Properties predicted by machine learning for possibly hypothetical materials:

Q: What does ML-r2SCAN shifted to the HSE06 gap give for Cs₃AgPt₂I₁₂O₃₆ (space group #12)?
A: The estimated absorption onset relative to the band gap is 0.155 eV.

Task: estimate the ML-r2SCAN shifted to the HSE06 gap+SOC result for NpSeO₅ (space group #160).
Answer: estimated absorption onset relative to the band gap 0.105 eV

Task: estimate the ML-r2SCAN+rVV10 shifted to the HSE06 gap result for Ac₃H₈Cl₅N₂LiO₂Os (space group #2).
Answer: estimated absorption onset relative to the band gap 0.325 eV

Q: What does ML-r2SCAN shifted to the HSE06 gap+SOC give for Rb₂PoI₆ (space group #87)?
A: The estimated absorption onset relative to the band gap is 0.123 eV.

Q: What does ML-r2SCAN shifted to the HSE06 gap give for Ag₂PdO₃ (space group #185)?
A: The estimated absorption onset relative to the band gap is 0.197 eV.

Task: estimate the ML-r2SCAN+rVV10 shifted to the HSE06 gap result for Cs₃TcTeF₇ (space group #221).
Answer: estimated absorption onset relative to the band gap 0.705 eV

Q: What does ML-r2SCAN+rVV10 shifted to the HSE06 gap give for C6H4BrFO (space group P21/c)?
A: The estimated absorption onset relative to the band gap is 0.077 eV.

Q: What does ML-r2SCAN shifted to the HSE06 gap give for RbAlAs2O7 (space group P-1)?
A: The estimated absorption onset relative to the band gap is 0.591 eV.

Task: estimate the ML-r2SCAN shifted to the HSE06 gap result for Bi₄SnO₉ (space group #13).
Answer: estimated absorption onset relative to the band gap 0.153 eV

Q: What does ML-r2SCAN+rVV10 shifted to the HSE06 gap give for SrCaTbBiO₆ (space group #4) (remark: 4f levels left out)?
A: The estimated absorption onset relative to the band gap is 0.277 eV.

Q: What does ML-r2SCAN+rVV10 shifted to the HSE06 gap give for C₂₂H₄₂Cl₄O₄Pt (space group #8)?
A: The estimated absorption onset relative to the band gap is 0.133 eV.

Task: estimate the ML-r2SCAN shifted to the HSE06 gap result for Ca₂Ag₂TeSF₂ (space group #99).
Answer: estimated absorption onset relative to the band gap 0.077 eV

Q: What does ML-r2SCAN+rVV10 shifted to the HSE06 gap give for ordered Ba₀.₅Ca₀.₅Sn₀.₅Ge₀.₅Te₃ (space group #44)?
A: The estimated absorption onset relative to the band gap is 0.326 eV.

Task: estimate the ML-r2SCAN shifted to the HSE06 gap result for Na₁₅Lu₂Hf₂Nb₃O₂₂ (space group #227).
Answer: estimated absorption onset relative to the band gap 0.211 eV

Task: estimate the ML-r2SCAN shifted to the HSE06 gap result for NaYCSO₃ (space group #1).
Answer: estimated absorption onset relative to the band gap 0.192 eV

Task: estimate the ML-r2SCAN shifted to the HSE06 gap result for NH₄Cu(HTeO₃)₂Cl (space group #19).
Answer: estimated absorption onset relative to the band gap 0.066 eV